Estimates for ideal, clean interfaces

the RbAu(110)/InVO4(010) interface was studied in estimated r2SCAN+rVV10, where its work of separation equals 0.81 J/m2.
the YOF(0001)/AgCuS(001) interface was studied in estimated r2SCAN+rVV10, where its work of separation equals 0.46 J/m2.
the KF(100)/Rb2TeCl6(111) interface was studied in estimated r2SCAN+rVV10, where its work of separation equals 0.24 J/m2.
Within estimated r2SCAN+rVV10, the Ba2Nb5O9(001)/TiSi2(010) [Fddd] interface is found to have a work of separation of 1.23 J/m2.
Within estimated r2SCAN+rVV10, the BaPd(010)/ScSi(010) interface is found to have a work of separation of 0.97 J/m2.
Within estimated r2SCAN+rVV10, the SrMg2Bi2(0001)/PbClF(001) interface is found to have a work of separation of 0.46 J/m2.
the ZrPtGe(101)/ZrAl3(001) interface was studied in estimated r2SCAN+rVV10, where its work of separation equals 3.27 J/m2.
Within estimated r2SCAN+rVV10, P6/mmm TaB2(0001) on P63/mmc ScTe(10-10) is found to have a work of separation of 1.6 J/m2.
P-6m2 NbN(10-10) on R-3m Bi2Se3(0001) was studied in estimated r2SCAN+rVV10 (remark: this method failed a lab check: work of separation), where its work of separation equals 0.31 J/m2.
the BaAg2(011)/LuNiSb(110) interface was studied in estimated r2SCAN+rVV10 (remark: this method failed a lab check: work of separation), where its work of separation equals 1.6 J/m2.
Within estimated r2SCAN+rVV10, Pbcm CaNb2O4(100) on P42/ncm AuBr(001) is found to have a work of separation of 0.82 J/m2.
Within estimated r2SCAN+rVV10, the Nb5Se4(110)/InGaO3(10-12) interface (remark: this method failed a lab check: work of separation) is found to have a work of separation of 1.52 J/m2.